Estimates for ideal, clean interfaces

cubic ZrB12 (111) grown on MoSi2-type TaNi2 (112) by estimated r²SCAN+rVV10 => work per unit area to separate the interface into two free surfaces 5.4 J/m2
fcc Ag (111) grown on rock-salt ThSe (100) by estimated r²SCAN+rVV10 => work per unit area to separate the interface into two free surfaces 1.3 J/m2
TiSi2-type RuAl2 (101) grown on tetragonal BiOI (001) by estimated r²SCAN+rVV10 => work per unit area to separate the interface into two free surfaces 0.4 J/m2
B2 HoMg (100) grown on L12 VIr3 (100) by estimated r²SCAN+rVV10 => work per unit area to separate the interface into two free surfaces 4.6 J/m2
cubic FeSi (110) grown on cubic CaTe (100) by estimated r²SCAN+rVV10 => work per unit area to separate the interface into two free surfaces 0.8 J/m2
R-3m GaGeTe(0001) on I222 Ag2BaSnS4(010) by estimated r²SCAN+rVV10 => work per unit area to separate the interface into two free surfaces 0.3 J/m2
orthorhombic Cu3Sn (100) grown on trigonal ZrTe2 (0001) by estimated r²SCAN+rVV10 => work per unit area to separate the interface into two free surfaces 0.5 J/m2
CuZn(110) on HfO2(110) (polar orthorhombic hafnia structure) by estimated r²SCAN+rVV10 (remark: this method failed a lab check: a work of adhesion's change between two substrates) => reversible work per unit area to separate the interface into two free surfaces 1.3 J/m2
tetragonal SrGa4 (112) grown on CsCl-type NdCd (100) by estimated r²SCAN+rVV10 => work per unit area to separate the interface into two free surfaces 2 J/m2
cubic Nb3Sn (111) grown on emplectite BiCuS2 (001) by estimated r²SCAN+rVV10 (remark: this method failed a lab check: work of separation) => work per unit area to separate the interface into two free surfaces 3.1 J/m2
monoclinic BaTi2O5 (10-1) grown on cubic NaCl (110) by estimated r²SCAN+rVV10 => work per unit area to separate the interface into two free surfaces 0.9 J/m2
La (001)/HfO2 (001) (tetragonal zirconia type) by estimated r²SCAN+rVV10 (remark: this method failed a lab check: a work of adhesion's change between two substrates) => reversible work per unit area to separate the interface into two free surfaces 1.6 J/m2
rhombohedral Bi2Te2Se (0001) grown on trigonal SrMg2Sb2 (0001) by estimated r²SCAN+rVV10 => work per unit area to separate the interface into two free surfaces 0.4 J/m2
I41md NbAs(001) on P42/mmc PtS(101) by estimated r²SCAN+rVV10 (remark: this method failed a lab check: work of separation) => work per unit area to separate the interface into two free surfaces 3.5 J/m2
anti-ThCr2Si2-type La2BiO2 (101) grown on B27-TiB (101) by estimated r²SCAN+rVV10 => work per unit area to separate the interface into two free surfaces 2.6 J/m2
fcc Ag (110) grown on cubic TmAu (111) by estimated r²SCAN+rVV10 => work per unit area to separate the interface into two free surfaces 2.3 J/m2